Estimates from a network trained on simulations for real and hypothetical materials.

At the ML-r²SCAN+U level, monoclinic Li3Mg2SbO6 (space group C2/m) shows an electron effective mass of 0.51 m_0.
According to ML-r²SCAN with HSE06 band edges, Ca on S's site in Ca2SiS4 (space group Ama2) (remark: further charges may be stable) has a (−/0) CTL above the VBM of 3.37 eV.
According to ML-DFT (r2SCAN), orthorhombic Mg2CuIn5 (space group Cmcm) has a plasma frequency of 6.38 eV.
According to ML-r²SCAN+U, Zn4Al7CrO16 (space group Pm) (remark: without LO-TO splitting) has a maximum zone-center phonon frequency (no LO-TO splitting) of 785 1/cm.
At the ML-r²SCAN+U level, monoclinic GdTa3Ti5BiO19 (space group C2/m) shows a predicted E_gap of 0.32 eV.
According to ML-HSE06 + SOC, In0.625Al0.375As/In0.5Ga0.5As0.625Sb0.375 on GaSb(001) (remark: this method failed a lab check) has a valence band step from the second layer to the first layer of -0.39 eV.
At the ML-r²SCAN+rVV10 level, a-Mg-Al-O-N (cation ratio Mg:Al = 67:33, N/(N+O) = 0.5) (remark: a learned potential made the glass) shows a density of 2.87 g/cc.
At the ML-DFT (r2SCAN) level, a single Al ↔ Sc site swap in monoclinic scandium aluminate (ScAlO3) (space group C2/m) (charge: 0) shows a formation energy of a pair of neighbouring anti-site defects of 0.93 eV.
According to ML-DFT (r2SCAN), triclinic K3S5 (010) (space group P1) has a surface energy γ of 0.20 J m-2.
At the ML-DFT (r2SCAN) level, tetragonal Hf5As4 (210) (space group I4/m) shows an E_vac − E_F of 3.69 eV.
According to ML-HSE06 + SOC, the AlxGa1−xAs (x = 0.125)/In0.5Ga0.5As0.25P0.75 heterojunction, coherently strained to (001)-oriented GaAs (remark: this method failed a lab check) has a conduction band step from the first layer to the second layer of -0.05 eV.
At the ML-DFT (r2SCAN) level, orthorhombic LuFe2SiC (space group Cmcm) shows a bulk modulus K of 153 GPa.